Values estimated by a neural network for known or invented materials

GeS2 (germanium disulfide) (space group Fdd2), P_S center by ML-DFT-HSE06 (remark: further charges may be stable) -> (+/0) CTL below the CBM 2.36 eV
TiSrN2 (space group P4/nmm), N_i center by ML-r²SCAN with HSE06 band edges (remark: further charges may be stable) -> (+/0) CTL below the CBM 1.07 eV
SiC (silicon carbide) (space group R3m), As_C center by ML-r²SCAN with HSE06 band edges (remark: further charges may be stable) -> (+/0) CTL below the CBM 0.04 eV
GdSc3O6 (space group R-3m), O on Gd's site by ML-DD-RSH-CAM (remark: further charges may be stable) -> (+/0) CTL below the CBM 4.84 eV
InSe (indium monoselenide) (space group R3m), Br_Se center by ML-DFT-HSE06 (remark: further charges may be stable) -> (+/0) CTL below the CBM 0.02 eV
NaGeS2 (space group P-1), Sb on Ge's site by ML-r²SCAN+rVV10 with HSE06 band edges (remark: further charges may be stable) -> (+/0) CTL below the CBM 1.22 eV
LaSiBO5 (space group P31), S on O's site by ML-r²SCAN with HSE06 band edges (remark: further charges may be stable) -> (+/0) CTL below the CBM 5.93 eV
BaNbSbO6 (space group P-31c), K on Ba's site by ML-DD-RSH-CAM (remark: further charges may be stable) -> (+/0) CTL below the CBM 4.11 eV
Al4CdAs4Se (space group R3m), Al-site vanadium by ML-DFT-HSE06 (remark: further charges may be stable) -> (+/0) CTL below the CBM 2.12 eV
W3Ca2S8 (space group P63mc), Nb_W center by ML-DFT-HSE06 (remark: further charges may be stable) -> (+/0) CTL below the CBM 1.49 eV
LiInO2 (lithium indium oxide) (space group R-3m), F_O center by ML-DFT-HSE06 (remark: further charges may be stable) -> (+/0) CTL below the CBM 0.08 eV
Ca2Si (dicalcium silicide) (space group Pnma), Pr_Ca center by ML-r²SCAN with HSE06 band edges (remark: further charges may be stable; 4f levels left out) -> (+/0) CTL below the CBM 0.01 eV
NbLi4KO5 (space group P-1), Co_Li center by ML-r²SCAN with HSE06 band edges (remark: further charges may be stable) -> (+/0) CTL below the CBM 1.98 eV
Cd2HgS3 (space group Cc), La_Hg center by ML-DFT-HSE06 (remark: further charges may be stable) -> (+/0) CTL below the CBM 0.00 eV
AgCuCdSiSe4 (space group I-4), Br on Se's site by ML-DD-RSH-CAM (remark: further charges may be stable) -> (+/0) CTL below the CBM 0.12 eV
Cu2HfTe3 (space group C2/m), Mg on Cu's site by ML-DFT-HSE06 (remark: further charges may be stable) -> (+/0) CTL below the CBM 0.07 eV